Machine-learning estimates, not calculations

Task: estimate the surrogate HSE06 result for the phosphorus–carbon complex (PAl–CO) in α-Al2O3 (R-3c, No. 167).
Answer: pairing energy (energy cost of separating the pair) for (C(O)–P(Al))^0 formed from C(O)^- + P(Al)^+ 4.39 eV

Q: What does surrogate HSE06 give for the silicon–sulfur complex (SiSn–SO) in romarchite (SnO)?
A: The pairing energy (energy cost of separating the pair) for neutral pair from neutral constituents is 0.14 eV.

Task: estimate the surrogate HSE06 result for Hf on In's site next to Si on Ga's site in CuAu-I ordered InGaAs2 (P-4m2) (an ordered alloy).
Answer: pairing energy (energy cost of separating the pair) for (Hf(In)–Si(Ga))^2+ formed from Hf(In)^+ + Si(Ga)^+ -0.28 eV

Q: What does ML-estimated HSE06 give for the lithium–phosphorus complex (Li(i)–P(Si)) in diamond cubic Si (Fd-3m, No. 227)?
A: The pairing energy (energy cost of separating the pair) for neutral pair from neutral constituents is -0.01 eV.

Task: estimate the ML-estimated HSE06 result for the arsenic–aluminum complex (AsO–AlMg) in B1 MgO.
Answer: pairing energy (energy cost of separating the pair) for EF = Ev + Eg/2 1.04 eV

Task: estimate the estimated HSE06 result for the oxygen–vacancy complex (O(i)–V(Zn)) in monoclinic indium gallium zinc oxide (InGaZnO4) (P2/m, No. 10) (ordered mixed crystal).
Answer: pairing energy (energy cost of separating the pair) for (V(Zn)–O(i))^2- formed from V(Zn)^2- + O(i)^0 0.72 eV

Q: What does ML-predicted HSE06 give for the selenium–rhenium complex (SeN–ReGa) in α-GaN?
A: The pairing energy (energy cost of separating the pair) for n-type limit, EF = Ec is 1.03 eV.

Q: What does ML-predicted HSE06 give for the silicon–scandium complex (SiN–ScAl) in wurtzite AlN (P6_3mc, No. 186)?
A: The pairing energy (energy cost of separating the pair) for (Sc(Al)–Si(N))^2+ formed from Sc(Al)^0 + Si(N)^2+ is 0.61 eV.

Q: What does surrogate HSE06 give for the fluorine–nitrogen complex (F(i)–N(O)) in wurtzite ZnO (P6_3mc, No. 186)?
A: The pairing energy (energy cost of separating the pair) for p-type limit, EF = Ev is 2.21 eV.

Task: estimate the surrogate HSE06 result for the fluorine–calcium complex (FSi–CaC) in 4H-SiC (P6_3mc, No. 186).
Answer: pairing energy (energy cost of separating the pair) for (Ca(C)–F(Si))^- formed from Ca(C)^- + F(Si)^0 4.63 eV

Q: What does ML-estimated HSE06 give for the nitrogen–carbon complex (N(i)–C(O)) in low quartz (SiO2)?
A: The pairing energy (energy cost of separating the pair) for (C(O)–N(i))^0 formed from C(O)^0 + N(i)^0 is 3.53 eV.

Task: estimate the estimated HSE06 result for the indium–silver complex (InGa–AgGa) in β-Ga2O3.
Answer: pairing energy (energy cost of separating the pair) for neutral pair from neutral constituents 0.03 eV

Task: estimate the surrogate HSE06 result for Mo on Zr's site next to P on O's site in monoclinic ZrO2 (P21/c).
Answer: pairing energy (energy cost of separating the pair) for (Mo(Zr)–P(O))^0 formed from Mo(Zr)^+ + P(O)^- 1.01 eV

Task: estimate the ML-HSE06 result for the yttrium–rhenium complex (YCa–ReCa) in fluorite CaF2.
Answer: pairing energy (energy cost of separating the pair) for (Re(Ca)–Y(Ca))^3+ formed from Re(Ca)^2+ + Y(Ca)^+ -0.54 eV

Q: What does ML-predicted HSE06 give for the vacancy–aluminum complex (VO–AlHf) in monoclinic hafnium zirconium oxide (HfZrO4) (Pc, No. 7) (ordered mixed crystal)?
A: The pairing energy (energy cost of separating the pair) for neutral pair from neutral constituents is 3.54 eV.

Task: estimate the ML-estimated HSE06 result for the manganese–calcium complex (MnHf–CaHf) in monoclinic HfO2.
Answer: pairing energy (energy cost of separating the pair) for (Ca(Hf)–Mn(Hf))^4- formed from Ca(Hf)^2- + Mn(Hf)^2- -0.75 eV

Task: estimate the ML-estimated HSE06 result for the silicon–carbon complex (SiIn–CIn) in cubic InP (F-43m, No. 216).
Answer: pairing energy (energy cost of separating the pair) for (C(In)–Si(In))^0 formed from C(In)^- + Si(In)^+ 0.52 eV

Task: estimate the ML-HSE06 result for the zirconium–phosphorus complex (ZrY–PO) in cubic Y2O3 (Ia-3, No. 206).
Answer: pairing energy (energy cost of separating the pair) for (P(O)–Zr(Y))^2+ formed from P(O)^+ + Zr(Y)^+ 0.3 eV

Task: estimate the ML-HSE06 result for the beryllium–boron complex (Be(i)–B(C)) in cubic diamond (C).
Answer: pairing energy (energy cost of separating the pair) for EF = Ev + Eg/2 1.39 eV

Task: estimate the estimated HSE06 result for the sulfur–aluminum complex (SO–AlGe) in α-quartz GeO2.
Answer: pairing energy (energy cost of separating the pair) for Fermi level at the host's own trapped hole's level 3.17 eV

Task: estimate the estimated HSE06 result for the phosphorus–lithium complex (PIn–LiIn) in cubic In2O3.
Answer: pairing energy (energy cost of separating the pair) for (Li(In)–P(In))^0 formed from Li(In)^2- + P(In)^2+ 1.94 eV

Task: estimate the ML-predicted HSE06 result for S on Ge's site next to interstitial K in diamond-cubic Ge (Fd-3m).
Answer: pairing energy (energy cost of separating the pair) for (S(Ge)–K(i))^0 formed from S(Ge)^0 + K(i)^+ + e⁻ 0.7 eV

Task: estimate the ML-HSE06 result for Nb on Mo's site next to a vacancy of S in 2H-MoS2 (P63/mmc).
Answer: pairing energy (energy cost of separating the pair) for (Nb(Mo)–V(S))^2- formed from Nb(Mo)^- + V(S)^- -0.51 eV

Q: What does ML-estimated HSE06 give for the vacancy–indium complex (VN–InSi) in beta-Si3N4?
A: The pairing energy (energy cost of separating the pair) for (In(Si)–V(N))^2+ formed from In(Si)^- + V(N)^3+ is 3.21 eV.

Q: What does estimated HSE06 give for the sodium–copper complex (Na(i)–Cu(Be)) in wurtzite BeO (P6_3mc, No. 186)?
A: The pairing energy (energy cost of separating the pair) for neutral pair from neutral constituents is 5.94 eV.

Q: What does surrogate HSE06 give for Fe on B's site next to a vacancy of B in h-BN (P63/mmc)?
A: The pairing energy (energy cost of separating the pair) for (Fe(B)–V(B))^3- formed from Fe(B)^- + V(B)^2- is 0.95 eV.

Q: What does ML-predicted HSE06 give for Lu on Ti's site next to Re on Ti's site in anatase TiO2 (I41/amd)?
A: The pairing energy (energy cost of separating the pair) for (Lu(Ti)–Re(Ti))^2+ formed from Lu(Ti)^- + Re(Ti)^3+ is 0.32 eV.

Q: What does ML-estimated HSE06 give for the hydrogen–beryllium complex (H(i)–Be(i)) in sphalerite (ZnS)?
A: The pairing energy (energy cost of separating the pair) for (Be(i)–H(i))^3+ formed from Be(i)^2+ + H(i)^+ is -0.78 eV.

Q: What does surrogate HSE06 give for the lithium–selenium complex (Li(i)–Se(As)) in zincblende GaAs (F-43m, No. 216)?
A: The pairing energy (energy cost of separating the pair) for (Se(As)–Li(i))^2+ formed from Se(As)^+ + Li(i)^+ is -0.42 eV.

Task: estimate the ML-predicted HSE06 result for the zinc–zinc complex (ZnZr–ZnSi) in zircon-type ZrSiO4.
Answer: pairing energy (energy cost of separating the pair) for neutral pair from neutral constituents 1.1 eV

Q: What does estimated HSE06 give for the iron–iron complex (Fe(i)–Fe(i)) in 2H-WS2 (P6_3/mmc, No. 194)?
A: The pairing energy (energy cost of separating the pair) for EF = Ev + Eg/2 is -0.07 eV.